Machine-learning estimates, not calculations

silicon, N substitutional complexed with the Na interstitial by surrogate HSE => complex binding energy ((N(Si)-Na(i))• formed from N(Si)× + Na(i)•, isolated defects minus complex) 0.31 eV
cubic yttrium oxide [Ia-3, #206], Zn replacing Y complexed with the vanadium interstitial by ML-HSE => complex binding energy ((Zn(Y)-vanadium(i))••• formed from Zn(Y)× + vanadium(i)•••, isolated defects minus complex) 1.21 eV
ordered Hf0.5Zr0.5O2 [Pc, #7], Ti replacing Hf complexed with the Be interstitial, chemically ordered alloy by estimated HSE => complex binding energy ((Ti(Hf)-Be(i))′′ formed from Ti(Hf)′′ + Be(i)×, isolated defects minus complex) 0.47 eV
hexagonal lanthanum oxide, Ge replacing La complexed with In replacing La by estimated HSE => complex binding energy ((Ge(La)-In(La))′ formed from Ge(La)′ + In(La)×, isolated defects minus complex) 0.23 eV
wurtzite GaN [P63mc], Cu on Ga's site next to interstitial Mn by estimated HSE (remark: shallow levels aren't counted) => (0/-) thermodynamic transition level above the valence band edge 2.53 eV
alpha-quartz SiO2 [P3221], Sc on Si's site next to a vacancy of O by surrogate HSE (remark: shallow levels aren't counted) => (+/-) thermodynamic transition level above the valence band edge 4.2 eV
c-indium oxide, Sr replacing In complexed with the Mn interstitial by surrogate HSE => complex binding energy ((Sr(In)-Mn(i))••• formed from Sr(In)′ + Mn(i)••••, isolated defects minus complex) 1.9 eV
anatase TiO2 [I41/amd], Ba on Ti's site next to I on O's site by surrogate HSE => complex binding energy (neutral defects, isolated defects minus complex) 2.67 eV
4H-silicon carbide, Co replacing C complexed with P replacing Si by ML-HSE => complex binding energy (E_F at midgap, isolated defects minus complex) 1.15 eV
2H-molybdenum disulfide [P6_3/mmc, #194], La replacing Mo complexed with Se replacing S by ML-estimated HSE (remark: shallow levels aren't counted) => (0/-) thermodynamic transition level above the valence band edge 0.32 eV
wurtzite beryllium oxide [P6_3mc, #186], F replacing O complexed with the Li interstitial by ML-estimated HSE => complex binding energy ((F(O)-Li(i))× formed from F(O)′ + Li(i)•, isolated defects minus complex) 2 eV
C [Fd-3m], Cr migration by the interstitial mechanism, diamond-cubic, charge +2 by estimated HSE => migration barrier 2.53 eV